# Approximate values from a learned model for possibly hypothetical materials (not simulated directly)

ML-DD-RSH-CAM gives the Sn_Mg defect in SnMgLi2S4 [I-4] (remark: further charges may be stable) a (+1/0) CTL above the VBM of 2.60 eV.